Surrogate-model predictions

crystal, method, remark, work of separation [J m-2]
RhTe (10-10) [P6₃/mmc] deposited on KMgH₃ (110) [Pm-3m], ML-predicted r2SCAN+rVV10, this method failed a lab check: work of separation, 1.2
C2/m NbTe2(10-1) on R-3m BaTiF6(01-12), ML-predicted r2SCAN+rVV10, this method failed a lab check: work of separation, 0.22
Sr₂Sn (001) [Pnma] deposited on TmOI (001) [P4/nmm], ML-predicted r2SCAN+rVV10, -, 0.54
PtCoO₂ (0001) [R-3m] deposited on InGaO₃ (0001) [P6₃/mmc], ML-predicted r2SCAN+rVV10, this method failed a lab check: work of separation, 2.29